Predictions of a model fitted to DFT (not simulated directly)

a-Sn24.3In5.1Te4.8O65.8 | ML-r²SCAN+rVV10 (remark: a learned potential made the glass) | Young's modulus E: 111 GPa
amorphous antimony-tellurium-selenium (16 at.% Sb, 75 at.% Te and 9 at.% Se) | ML-r²SCAN+rVV10 (remark: a learned potential made the glass) | Young's modulus E: 19.9 GPa
a-Si20.9K10.8B8.4O59.8 | ML-r²SCAN+rVV10 (remark: a learned potential made the glass) | Young's modulus E: 34.0 GPa
amorphous Zr36Al25Ti24Si15 oxide | ML-r²SCAN+rVV10 (remark: a learned potential made the glass) | Young's modulus E: 123 GPa